Neural-network predictions for known or invented materials:

Calculations on a PdH contact to InGaAs2 (110) with ML-r2SCAN with HSE06 band edges (remark: this method failed a lab check) yield a barrier height ΦBn of -0.02 eV.
With ML-r²SCAN, we obtain for the (001) face of Nb5S2 [I4/mmm, no. 139] an E_surf of 0.20 J/m2.
Calculations on hexagonal GaN (11-20) covered by tetragonal BaHfN2 (001) with ML-r2SCAN+rVV10 with HSE06 band edges yield a valence band offset Ev(BaHfN2) − Ev(GaN) of 0.20 eV.
With ML-r²SCAN, we obtain for V2Rh3Zn [P4/mmm, no. 123] a bulk modulus K of 217 GPa.
With ML-r²SCAN, we obtain for V3SiB4 [Pmmm] a ρ(300 K) of 21.8 micro-ohm cm.
With ML-r2SCAN with HSE06's shift, we obtain for a-Al27.8Zr8.8B5.5O38.8N19.1 (remark: a learned potential made the glass; this method failed a lab check) an estimated Tauc gap energy ET of 4.07 eV.
With ML-r²SCAN, we obtain for a-ZrO2 with a SiIr metal gate, with 4.5 interfacial O atoms per nm² (remark: a learned potential made the glass) a work per unit area to separate the interface without relaxation of 3.56 J/m2.
Calculations on Ni2SeSO8 [Pmn21, no. 31] with ML-r2SCAN+U yield a hole effective mass of 6.5 m₀.
With ML-r²SCAN, we obtain for amorphous Ge18Se66As16 (remark: a learned potential made the glass) a static dielectric constant of 8.7.
Calculations on the InAlP (In fraction 0.6875)/SiGe (Ge fraction 0.28125) interface, coherently strained to (001)-oriented Ge with ML-HSE06 with spin–orbit coupling (remark: this method failed a lab check) yield a conduction band offset Ec(Si0.71875Ge0.28125) − Ec(In0.6875Al0.3125P) of -0.67 eV.
Calculations on TaReOs [P-3m1, no. 164] with ML-r²SCAN yield a Drude plasma frequency of 4.84 eV.
Calculations on trigonal HfS2 (0001) covered by β-KBiS2 (10-14) with ML-r2SCAN+rVV10 with HSE06 band edges yield a valence band offset Ev(KBiS2) − Ev(HfS2) of 1.27 eV.
Calculations on a-SiO2 with a MgY metal gate with ML-r²SCAN (remark: a learned potential made the glass) yield a work per unit area to separate the interface without relaxation of 2.37 J/m2.
Calculations on a-Al2O3 with a crystalline Au3Ta metal gate with ML-r²SCAN (remark: a learned potential made the glass) yield a work per unit area to separate the interface without relaxation of 1.77 J/m2.
With ML-r²SCAN, we obtain for Y2CoPO4 [P21, no. 4] an estimated energy band gap of 0.05 eV.
Calculations on a-Sn22.5Zn7.1Hf3.6Si2.5O64.3 with ML-r2SCAN+rVV10 (remark: a learned potential made the glass) yield a mass density of 6.47 g/cm3.
With ML-r2SCAN with hybrid band edges, we obtain for the a-Si0.9La0.1O1.19P0.51–monolayer WS2 interface (remark: a learned potential made the glass; this method failed a lab check) a conduction band offset Ec(Si0.9La0.1O1.19P0.51) − Ec(WS2) of 2.14 eV.
With ML-r2SCAN+rVV10 with HSE06 band edges, we obtain for cubic CaO (100) covered by hexagonal GaS (0001) a valence band offset Ev(GaS) − Ev(CaO) of -0.68 eV.
With ML-r2SCAN+rVV10, we obtain for Ti2SnO5 [P-1] a formation energy per atom of -2.84 eV/atom.
With ML-r²SCAN, we obtain for Mg2AuO4 [I41/a, no. 88] a Drude plasma frequency of 1.79 eV.
Calculations on the (20-23) face of Ga2Sc3Si [P63/mmc, no. 194] with ML-r²SCAN yield an E_surf of 1.28 J/m2.
With ML-rev-vdW-DF2, we obtain for the (001) surface of LaCu11Al [C2/m] a WF of 3.75 eV.
Calculations on In0.0625Ga0.9375Sb/CdSe on GaSb(001) with ML-HSE06 with spin–orbit coupling (remark: this method failed a lab check) yield a valence band offset Ev(In0.0625Ga0.9375Sb) − Ev(CdSe) of 1.44 eV.
With ML-HSE06 with spin–orbit coupling, we obtain for the In0.875Ga0.125As0.25P0.75/In0.6875Al0.25Ga0.0625As interface, coherently strained to (110)-oriented In0.125Ga0.875As (remark: this method failed a lab check) a valence band offset Ev(In0.875Ga0.125As0.25P0.75) − Ev(In0.6875Al0.25Ga0.0625As) of -0.26 eV.
With ML-r2SCAN+U, we obtain for RbCr2OsO6 [P6322, no. 182] an estimated energy band gap of 1.53 eV.
Calculations on the In0.1875Ga0.8125As0.3125Sb0.6875/In0.1875Al0.75Ga0.0625As0.5Sb0.5 interface, coherently strained to (001)-oriented In0.75Al0.25As with ML-HSE06 with spin–orbit coupling (remark: this method failed a lab check) yield a conduction band offset Ec(In0.1875Al0.75Ga0.0625As0.5Sb0.5) − Ec(In0.1875Ga0.8125As0.3125Sb0.6875) of 0.58 eV.
Calculations on monolayer MoSSe (Se side down) in contact with ZrSiS with ML-r2SCAN+rVV10 yield an energy per unit area to separate the interface into unrelaxed slabs of 0.30 J/m2.
Calculations on LaMg11Al [C2/m] with ML-r2SCAN, from the Fermi surface yield an average plasma frequency of 3.99 eV.
Calculations on SrZnB2O5 [C2, no. 5] with ML-r²SCAN (remark: without LO-TO splitting) yield a highest phonon wavenumber at q = 0 (without LO–TO splitting) of 1404 cm-1.
Calculations on the (010) face of Ca2Ga2P2S5O2 [Pbca, no. 61] with ML-RPBE yield an Ead of H using RPBE of 0.57 eV.
Calculations on an oxygen-for-nitrogen substitution (O_N) in MgB9N [R-3m, no. 166] (in the growth environment that most promotes this defect) with ML-r2SCAN with HSE06 band edges (remark: further charges may be stable) yield an energy of defect formation with the Fermi level at the gap centre of 0.21 eV.
Calculations on a ScCu2Ga contact to 3C-SiC (001) with ML-r²SCAN yield an interfacial energy γ of 1.45 J/m2.